Rough figures, taken from calculations and perturbed at random

According to approximate HSE06, a nearest-neighbor pair of a La atom occupying a Hf site and C substituting for O in monoclinic HfO2 has a binding energy for E_F pinned at mid-gap of 1.79 eV.
According to approximate HSE06, the C_Si-P_Si complex in 4H-SiC has a complex binding energy with E_F at the conduction band's bottom of 0.38 eV.
At the approximate HSE06 level, a vacant Si site with an empty Ge lattice site as its nearest neighbour in SiGe, ordered as zinc blende (the real alloy is random) (remark: v_Ge–v_Si can rearrange into a lower defect; v_Ge(0) can rearrange into a lower defect) shows a stabilization energy of the pair in v_Ge(0) + v_Si(+1) → v_Ge–v_Si(+1) of 1.75 eV.
At the approximate HSE06 level, the Mg_Hf-W_Hf pair in Hf0.5Zr0.5O2 in hafnia's polar orthorhombic form, with Hf and Zr in alternate (001) planes (remark: the host may rearrange around Mg_Hf–W_Hf(+2); the host may rearrange around Mg_Hf(0)) shows a defect-pair binding energy for Mg_Hf(0) + W_Hf(+2) → Mg_Hf–W_Hf(+2) of 0.56 eV.
According to approximate HSE06, the C_O-F_O complex in α-Al2O3 (R-3c) (remark: C_O–F_O(+4) may not be converged) has an energy released by the reaction C_O(+3) + F_O(+1) → C_O–F_O(+4) of -0.8 eV.
According to approximate HSE06, aluminum on the gallium site next to a lithium interstitial in wurtzite GaN has a binding energy (positive if they attract) (Al_Ga(0) + Li_i(+1) → Al_Ga–Li_i(+1)) of 0.12 eV.
At the approximate HSE06 level, the Si_Al-N_i complex in wurtzite AlN (P63mc) shows a complex binding energy for total charge +1 of -0.24 eV.
According to approximate HSE06, the nearest-neighbour pair of S occupying one As site and the Be-on-Ga substitution in CuAu-I ordered InGaAs2 (P-4m2) (an ordered alloy) has a binding energy with pair and constituents neutral of 0.75 eV.
According to approximate HSE06, an oxygen atom occupying a nitrogen site beside substitutional carbon on the nitrogen sublattice in BN (F-43m) has a binding energy of the neutral pair of 5.41 eV.
According to approximate HSE06, the nearest-neighbour pair of C substituting for O and a single S atom replacing O in α-quartz SiO2 (P3221) (remark: C_O–S_O(+3) may not be converged; S_O(+2) may not be converged; the host may rearrange around S_O(+2)) has a binding energy at E_F = the valence band's top of 0.75 eV.
At the approximate HSE06 level, the Li_Zn substitutional defect adjacent to Cu substituting for Zn in wurtzite ZnO (P63mc) (remark: Li_Zn probably holds its hole too weakly here) shows a binding energy with the Fermi level at the conduction band's bottom of 0.12 eV.
At the approximate HSE06 level, the Li_Be-Li_Be complex in wurtzite BeO shows a binding energy when E_F lies at the valence band's top of 0.14 eV.
At the approximate HSE06 level, the nearest-neighbour configuration of substitutional Ga on the Zn site and a vacancy left by a missing In atom in InGaZnO4 (P2/m) (an ordered alloy) (remark: Ga_Zn–v_In(+2) can rearrange into a lower defect; the host may rearrange around Ga_Zn–v_In(+2); a lower state of Ga_Zn–v_In(+2) may be missing; Ga_Zn–v_In can rearrange into a lower defect; the host may rearrange around v_In(0)) shows a binding energy (positive if they attract) (Ga_Zn(+1) + v_In(0) + h⁺ → Ga_Zn–v_In(+2)) of 0.71 eV.
According to approximate HSE06, F on O's site next to Ti on Hf's site in hafnon, HfSiO4 has a binding energy of the pair in charge state +1 of 0.47 eV.